{"compound": "Bi2Fe2In2O9", "space_group": "Pbam, no. 55", "method": "ML-r²SCAN+U", "formation energy [eV per atom]": -1.65}
{"compound": "NbS–c-BN(001) interface", "method": "ML-r²SCAN", "interface energy [J/m²]": 3.35}
{"compound": "ZnV4O9", "space_group": "P4/n, no. 85", "method": "ML-r²SCAN+U", "remark": "without LO-TO splitting", "highest zone-center phonon frequency [cm⁻¹]": 1041}
{"compound": "SrGe–AlGaN2(000-1) interface", "method": "ML-r²SCAN with HSE06 band edges", "remark": "this method failed a lab check", "electron barrier [eV]": 2.47}
{"compound": "NaN·H2O", "space_group": "Cmcm", "system": "interstitial N", "method": "ML-r²SCAN with HSE06 band edges", "remark": "further charges may be stable", "transition level above valence band (+1/0) [eV]": 1.56}
{"compound": "LaPd2Pb", "space_group": "Pmma", "method": "ML-r²SCAN", "formation energy [eV per atom]": -0.74}
{"compound": "Ca2Sc15Al6Cu12Ir2", "space_group": "P4/mmm, no. 123", "method": "ML-r²SCAN", "plasma frequency [eV]": 2.85}
{"compound": "Rb2Al2Sn3Sb2S14", "space_group": "Fdd2, no. 43", "method": "ML-r²SCAN+rVV10", "formation energy [eV per atom]": -0.78}